## Au2Pb on diamond(111)
ML-r²SCAN results
interface energy E_int: 3.91 J m⁻²

## AuCu on Ga2AsSb(110)
ML-r²SCAN results
interface energy E_int: 0.55 J m⁻²